Surrogate-model predictions

o-hafnium oxide (space group Pca2₁, no. 29), zirconium-sodium pair (Zr_Hf–Naᵢ)
functional: surrogate HSE06 hybrid DFT
binding energy (Zr_Hf⁰ + Naᵢ⁺ -> (Zr_Hf–Naᵢ)⁺, isolated defects minus complex): 0.02 eV